Machine-learned estimates follow: all values approximate what the named method would give, and none is a calculation or measurement. Some random noise has been added.

ML-HSE06 puts the interstitial trapping energy (energy before capture minus energy after, neutral charge states throughout) for a complex of one vacancy and two Sn on adjoining lattice sites in Si with a single N interstitial attached at about 3.4 eV.
Using ML-HSE06, we find that the pair binding energy for the Ba_Si substitutional defect immediately neighbouring an interstitial C atom in SiGe, ordered as zinc blende (the real alloy is random) (remark: all defects neutral) is 1.17 eV.
Our ML-HSE06 estimate of the pairwise binding energy for the nearest-neighbour pair of Se on the Ge sublattice and one Mn atom in place of a host Si atom in SiGe, ordered as zinc blende (the real alloy is random) (remark: all defects neutral) is 2.4 eV.
Applied to the nearest-neighbour pair of a single Au interstitial and the Ni-on-Ge substitution in SiGe (F-43m), ML-HSE06 gives the complex binding energy (sum of the two neutral formation energies minus that of the neutral pair) as 2.06 eV.
In the case of the first-neighbour pair formed by Mn substituting for Si and Bi substituting for Si in silicon, the binding energy (energy released when two neutral defects form a neutral pair) from ML-HSE06 is 1.8 eV.
The ML-HSE06 result for the incremental binding energy (separate cluster and interstitial minus the combined complex, all neutral) of the defect in germanium made by adding an interstitial W atom to a dopant-vacancy complex of composition Sn4V is 2.5 eV.
Here the incremental binding energy (separate cluster and interstitial minus the combined complex, all neutral) for the complex formed when the Zn_i defect joins the Se3V cluster in Ge (Fd-3m) is given by ML-HSE06 as 2.77 eV.
For the first-neighbour pair formed by an extra Zn atom between lattice sites and an extra S atom between lattice sites in silicon, ML-HSE06 gives the neutral binding energy (referenced to the two isolated neutral defects, positive if pairing is favoured) as 0.9 eV.
Property: pairwise binding energy; system: a pair of adjacent defects in Si comprising the Se_Si substitutional defect and O on the Si sublattice (remark: all defects neutral); ML-HSE06 value: 2.2 eV.
The defect-pair binding energy for a complex of substitutional Ga on the Si site and interstitial Co at nearest-neighbour separation in SiGe, ordered as zinc blende (the real alloy is random) (remark: all defects neutral), according to ML-HSE06, is about 1.3 eV.
In the case of the first-neighbour pair formed by a single F interstitial and substitutional Ru in Si (remark: all defects neutral), the pair binding energy from ML-HSE06 is about 0.6 eV.
We report the ML-HSE06 association energy (energy released on pairing, with all species neutral) for silicon with an extra N atom between lattice sites sitting right next to interstitial Al as 2.6 eV.
With ML-HSE06, the pair binding energy (neutral charge states, negative if unbound) for a pair of adjacent defects in germanium comprising Nb substituting for Ge and an extra Ti atom between lattice sites is 1.76 eV.
